Calculated results with some random noise added

According to approximate HSE06, the N_O-Y_Zr complex in HfZrO4 (Pc) (an ordered alloy) has an association energy for N_O(+1) + Y_Zr(-1) → N_O–Y_Zr(0) of 0.06 eV.
At the approximate HSE06 level, Cl on O's site next to Sc on Zr's site in monoclinic ZrO2 shows a binding energy (attraction positive) for Cl_O(0) + Sc_Zr(-1) → Cl_O–Sc_Zr(-1) of 0.53 eV.
At the approximate HSE06 level, Ca on Al's site next to Ca on Al's site in α-Al2O3 shows a complex binding energy, Ca_Al(-1) + Ca_Al(0) → Ca_Al–Ca_Al(-1) of 0.47 eV.
At the approximate HSE06 level, a nearest-neighbor pair of a V_O vacancy and a niobium atom occupying a hafnium site in monoclinic HfO2 shows a defect-pair binding energy for Nb_Hf(-1) + v_O(-2) → Nb_Hf–v_O(-3) of 0.9 eV.